Calculated results with some random noise added

SiC [P63mc], vacancy-assisted O on C sites (with V_C) in the +2 charge state, 4H | approximate HSE06 | rate-limiting migration barrier (within the (0 0 1) plane) 4.36 eV
Al2O3 [C2/m], interstitial Co diffusion, θ-phase, charge 0, unpaired electrons: 1 | approximate HSE06 | energy barrier for diffusion (excluding formation) (along [0 1 0]) 0.22 eV